# Approximate values from a learned model for real and hypothetical materials (not first-principles results)

When CsRb2MgF5 [Fmmm] is calculated with ML-r²SCAN, the electron band mass is 0.5 m_0.
When amorphous K15In14Se71 is calculated with ML-r2SCAN+rVV10 (remark: a learned potential made the glass), the gravimetric density is 4.6 g/cm³.
We ran ML-r²SCAN on a dilute Nb dopant in Cu [Fm-3m, cubic] and found that its solution energy referenced to the solute's elemental chemical potential is 1.3 eV.
We ran ML-r2SCAN on a learned potential's paths on interstitial Zn (Zn_i) diffusion in HfZn3 [P-3m1, trigonal] (path: the easiest) and found that its migration energy barrier is 0.0 eV.